1. RbScO2 (space group P63/mmc), O and Sc on each other's sites, charge: 0: ML-r²SCAN defect formation energy E_form of a closely spaced antisite pair 11.0 eV
2. monoclinic BiCNF₁₂ (space group No. 12): ML-r²SCAN+rVV10 effective mass of holes 24 m₀
3. cubic Ni₂MnGe (space group No. 225): ML-PBEsol electron-phonon resistivity at 300 K 21 μΩ cm
4. LaScO₃/BaTiO₃ heterojunction (substrate: LaScO₃(001)): an ML model of a dielectric-dependent hybrid + SOC (remark: this method failed a lab check) electron barrier from LaScO₃ into BaTiO₃ -2.8 eV
5. orthorhombic strontium zinc silicate(010) slab (space group No. 44), from the bulk band edges: ML-r²SCAN ionization potential (IP) 5.1 eV
6. SrO(001) with an In(101) overlayer: ML-r²SCAN+rVV10 (remark: this method failed a lab check) separation work 0.7 J/m²
7. tetragonal PdIn₂ (space group No. 140), Pd–In antisite pair, charge: 0: ML-r²SCAN defect formation energy E_form of a closely spaced antisite pair 1.6 eV
8. BeO(11−20) with a Pt₃Sn(111) overlayer: ML-r²SCAN+rVV10 (remark: this method failed a lab check) separation work 0.6 J/m²